Machine-learning estimates, not calculations

1. monoclinic HfO2, first-neighbour pair formed by a single Sc atom replacing Hf and the Ni-on-Hf substitution: surrogate HSE06 (remark: shallow levels aren't counted) ε(-1/-2) measured down from the conduction band edge 3.9 eV